{"compound": "tantalum carbide (100)–1L lead iodide interface", "method": "ML-r2SCAN+rVV10 with HSE06 band edges", "remark": "this method failed a lab check", "electron barrier height [eV]": -0.5}
{"compound": "F-43m AlP(100) on Cmcm V2B3(010)", "method": "ML-r2SCAN+rVV10", "remark": "this method failed a lab check", "ideal work of separation (W_sep) [J m⁻²]": 3.7}